ML-DD-r2SCANH with spin-orbit coupling gives O15W4Y2 in P21/c an estimated bandgap energy of 7.17 eV.
ML-HSE gives Cl16Hg6K3Rb in Iba2 an estimated bandgap energy of 2.91 eV.
ML-r²SCAN gives a Zr2Cu/GaN(0001) Schottky contact a specific interface energy γi of -1.00 J/m2.
ML-r²SCAN predicts that a dilute Sn solute in Rh in Im-3m has an enthalpy of dissolution of the solute from its elemental form of -0.79 eV.
ML-r2SCAN+rVV10 with HSE06 band edges predicts that monolayer HfS2 on Os(0001) (remark: this method failed a lab check) has a Schottky barrier Φn of 0.44 eV.
ML-r²SCAN predicts that GdBiCr2O6 in Pmn21 (remark: without LO-TO splitting) has a highest phonon wavenumber at q = 0 (without LO–TO splitting) of 692 1/cm.
ML-r2SCAN with HSE06 band edges gives substitutional As on the vanadium site (As_V) in Cu3S4V in P-43m (remark: further charges may be stable) a (−1/0) acceptor level above the valence band of 1.76 eV.
ML-r²SCAN gives Rb2K3IrO6 in C2/m a hole eff. mass of 11.4 m₀.